Surrogate-model predictions

Compound  Functional  Remark  Work of separation [J/m²]
Pm-3m CoGa(110) on Pnma NdRhO3(001)  ML-estimated r2SCAN+rVV10  this method failed a lab check: work of separation  2.28
Ce(111)/rutile-structured GeO2(100) interface  ML-estimated r2SCAN+rVV10  this method failed a lab check: a work of adhesion's change between two substrates  4.07
film of MgB2(0001) on TaSb2(001)  ML-estimated r2SCAN+rVV10  -  4.41
film of YRh2(100) on ScSb(100)  ML-estimated r2SCAN+rVV10  -  2.16
Ir(111)/MgB2(10−11) interface  ML-estimated r2SCAN+rVV10  this method has passed no lab check, and failed one on pairs that react  3.91
film of CoGe2(110) on RbSmO2(0001)  ML-estimated r2SCAN+rVV10  this method failed a lab check: work of separation  0.57
Fm-3m Cu(111) on Pnma GdAlO3(110)  ML-estimated r2SCAN+rVV10  this method failed a lab check: work of separation  1
film of NaErS2(0001) on KErS2(0001)  ML-estimated r2SCAN+rVV10  -  1.26
Ga(010)/Ta2B(101) interface  ML-estimated r2SCAN+rVV10  this method has passed no lab check, and failed one on pairs that react  3.77
film of ScTe(10-10) on MnAl(001)  ML-estimated r2SCAN+rVV10  -  1.09
film of Ru5Si3(110) on PrHg(110)  ML-estimated r2SCAN+rVV10  -  3.45
I4/mmm KAgO(101) on P63/mmc MoTe2(0001)  ML-estimated r2SCAN+rVV10  -  0.24
film of AuSn(0001) on GeS(001)  ML-estimated r2SCAN+rVV10  this method failed a lab check: work of separation  0.77
I41/amd YSi2(103) on Pnnm CaCl2(010)  ML-estimated r2SCAN+rVV10  this method failed a lab check: work of separation  0.49
film of 1T'-MoTe2(001) on CaMg2Sb2(0001)  ML-estimated r2SCAN+rVV10  this method failed a lab check: work of separation  0.41
film of Ti2GaC(0001) on LaCuO3(11-20)  ML-estimated r2SCAN+rVV10  -  7.5
P-3m1 TiTe2(0001) on F-43m BAs(110)  ML-estimated r2SCAN+rVV10  this method failed a lab check: work of separation  0.31
Fm-3m LaTe(100) on Fm-3m Mg2Ge(110)  ML-estimated r2SCAN+rVV10  this method failed a lab check: work of separation  0.87
film of Ta(110) on Sr2SnS4(010)  ML-estimated r2SCAN+rVV10  this method failed a lab check: work of separation  1.94
film of NiS(10-11) on Te2SO7(010)  ML-estimated r2SCAN+rVV10  this method failed a lab check: work of separation  0.26
film of TiC(100) on Ti2O3(11-20)  ML-estimated r2SCAN+rVV10  -  2.53
Im-3m W(100) on F-43m Li2AgSb(100)  ML-estimated r2SCAN+rVV10  this method failed a lab check: work of separation  2.38
P4/nmm PaAs2(001) on C2/m CuAl(001)  ML-estimated r2SCAN+rVV10  -  2.01
film of TaB(111) on Ti(10-11)  ML-estimated r2SCAN+rVV10  -  5.05